Estimates, from a fitted model

# ML-estimated average atomic volume [Å³]; ML-estimated enthalpy of formation from the elements [eV/atom]
Cmc21 InGdSr2S5: 24.4, -1.96
Pb4V2S6O21: 13.76, -1.60
Cs3MgC2BrO6: 19.83, -2.09
InCuIO2: 18.53, -1.14
Sr5CoAsRh2F15: 15.10, -3.13
Pca21 NbH4C2N4O2: 11.28, -0.58
WRuO4: 10.93, -1.71
Pmmn W2LiPO9: 12.49, -2.33
F0.58H0.42Na: 13.50, -1.81
K2ZnV2O7: 16.27, -2.33
BaW2Cs2O8: 20.3, -2.54
CdGd2Te2S2O14: 14.00, -2.09
Si0.8Ge0.2O2: 12.75, -2.92
Pca21 Ag6CsH6F: 15.15, -0.12
TeH6C4N2O4: 11.05, -0.46
NiCaO: 14.08, -1.82
Fm-3m Ba2AsTiS6: 24.7, -1.51
Dy2Ge5S13: 23.3, -0.89
Eu3Li3Sr2I4O18: 13.99, -2.06
SbPd2Rh: 15.59, -0.46
Zn3Li: 14.72, -0.20
Bi2Co2Nb2O11: 12.33, -1.96
Na5La3O27Se7: 13.89, -1.74
BiCuRb2: 36.7, -0.31